a-Al-Sn-Si-B-O-N (cation ratio Al:Sn:Si:B = 47:22:16:15, N/(N+O) = 0.16) by ML-r2SCAN+rVV10 (remark: a learned potential made the glass) → density 3.86 g/cm³
amorphous W60Co15Y25 by ML-DFT (r2SCAN) (remark: a learned potential made the glass) → density 12.50 g/cm³
amorphous Co34Fe24B25Si17 by ML-DFT (r2SCAN) (remark: a learned potential made the glass) → density 7.01 g/cm³
a-Pb–Si–Te (19 at.% Pb, 31 at.% Si and 50 at.% Te) by ML-r2SCAN+rVV10 (remark: a learned potential made the glass) → density 5.13 g/cm³
a-In–Ge–As–S (13 at.% In, 10 at.% Ge, 14 at.% As and 63 at.% S) by ML-r2SCAN+rVV10 (remark: a learned potential made the glass) → density 3.39 g/cm³
amorphous Ge40Se37Zn23 oxide by ML-r2SCAN+rVV10 (remark: a learned potential made the glass) → density 4.27 g/cm³
a-La-Ca-Al-O-N (cation ratio La:Ca:Al = 51:30:19, N/(N+O) = 0.24) by ML-r2SCAN+rVV10 (remark: a learned potential made the glass) → density 4.93 g/cm³
a-Ga–Zr–Sb–Se (25 at.% Ga, 8 at.% Zr, 63 at.% Sb and 4 at.% Se) by ML-r2SCAN+rVV10 (remark: a learned potential made the glass) → density 5.97 g/cm³
amorphous Co–Fe–B alloy (47 at.% Co, 46 at.% Fe and 7 at.% B) by ML-DFT (r2SCAN) (remark: a learned potential made the glass) → density 8.10 g/cm³
a-Ge–Sb–Se–S (5 at.% Ge, 26 at.% Sb, 49 at.% Se and 20 at.% S) by ML-r2SCAN+rVV10 (remark: a learned potential made the glass) → density 4.56 g/cm³
a-Si–Te–S (26 at.% Si, 27 at.% Te and 47 at.% S) by ML-r2SCAN+rVV10 (remark: a learned potential made the glass) → density 3.02 g/cm³
a-NbSiGeOx (Nb:Si:Ge = 42:36:22) by ML-r2SCAN+rVV10 (remark: a learned potential made the glass) → density 3.33 g/cm³
a-Ge–Si–Te (12 at.% Ge, 48 at.% Si and 40 at.% Te) by ML-r2SCAN+rVV10 (remark: a learned potential made the glass) → density 4.14 g/cm³
a-SiBGeZrOx (Si:B:Ge:Zr = 63:19:9:9) by ML-r2SCAN+rVV10 (remark: a learned potential made the glass) → density 2.52 g/cm³
amorphous Ga76Hf17Zn7 oxide by ML-r2SCAN+rVV10 (remark: a learned potential made the glass) → density 6.09 g/cm³
a-Nb-Ta-O-N (cation ratio Nb:Ta = 62:38, N/(N+O) = 0.05) by ML-r2SCAN+rVV10 (remark: a learned potential made the glass) → density 5.48 g/cm³